- Si17Se54Te29 glass: an ML model of a learned potential ρ 4.14 g/cc
- Ga24S69Te7 glass: an ML model of a learned potential ρ 3.05 g/cc
- 69.3SiO2-30.7La2O3 glass (mol%): an ML model of a learned potential ρ 4.41 g/cc
- Ge11Al9Se80 glass: an ML model of a learned potential ρ 3.96 g/cc
- As21Ga16Te63 glass: an ML model of a learned potential ρ 5.33 g/cc
- As56Ge17Se20Te7 glass: an ML model of a learned potential ρ 4.64 g/cc
- Si0.66Sr0.34O0.9N0.506 glass: an ML model of a learned potential ρ 3.38 g/cc
- Ge25Si6Ga6Se31O32 glass: an ML model of a learned potential ρ 3.83 g/cc
- Si0.61Al0.39O1.451N0.236 glass: an ML model of a learned potential ρ 2.56 g/cc
- Si21Se79 glass: an ML model of a learned potential ρ 3.43 g/cc
- amorphous Sr71Sb24Ta5 oxide: an ML model of a learned potential ρ 4.61 g/cc
- amorphous Si71La24Ti5 oxide: an ML model of a learned potential ρ 3.27 g/cc
- Ge34Si15Se36Te15 glass: an ML model of a learned potential ρ 4.31 g/cc
- amorphous Ge9Si17Se74: an ML model of a learned potential ρ 3.45 g/cc
- amorphous Si67Al21Ti8La4 oxide: an ML model of a learned potential ρ 2.47 g/cc
- 52.9SiO2-32.2SrO-14.9Ta2O5 glass (mol%): an ML model of a learned potential ρ 4.47 g/cc
- As28Sb21Ge5Se35Te11 glass: an ML model of a learned potential ρ 4.95 g/cc
- Si0.6Ti0.3Al0.1O1.079N0.581 glass: an ML model of a learned potential ρ 3.04 g/cc
- Ta0.62Si0.38O1.406N0.603 glass: an ML model of a learned potential ρ 5.72 g/cc
- amorphous Mg49As47Sc4 oxynitride with 8% N: an ML model of a learned potential ρ 3.60 g/cc
- amorphous As28Si19Sb9S44: an ML model of a learned potential ρ 2.87 g/cc
- 85.6SiO2-11.1Al2O3-3.3TiO2 glass (mol%): an ML model of a learned potential ρ 2.25 g/cc
- Ge53Te35As12 glass: an ML model of a learned potential ρ 5.22 g/cc
- As33Si26S41 glass: an ML model of a learned potential ρ 2.53 g/cc
- 42.9Al2O3-25Y2O3-21.4SiO2-10.7Ta2O5 glass (mol%): an ML model of a learned potential ρ 4.35 g/cc
- Si0.88Ti0.12O1.217N0.522 glass: an ML model of a learned potential ρ 2.62 g/cc
- 37.4Al2O3-47.3SiO2-15.3Y2O3 glass (mol%): an ML model of a learned potential ρ 3.19 g/cc
- 28.2Al2O3-41SiO2-30.8CaO glass (mol%): an ML model of a learned potential ρ 2.80 g/cc
- amorphous Sb9Ge6Se85: an ML model of a learned potential ρ 4.34 g/cc
- 68SiO2-32SrO glass (mol%): an ML model of a learned potential ρ 3.03 g/cc
- 35.2Ta2O5-59.2SiO2-5.6Y2O3 glass (mol%): an ML model of a learned potential ρ 4.89 g/cc
- Sb22Si12As4Se62 glass: an ML model of a learned potential ρ 4.34 g/cc